Estimated by a model fitted to DFT

[ML-estimated r²SCAN+rVV10] TiIr3(111) (Pm-3m) on top of RbF(100) (Fm-3m) (remark: this method failed a lab check: work of separation): work of separation per unit area = 0.6 J/m2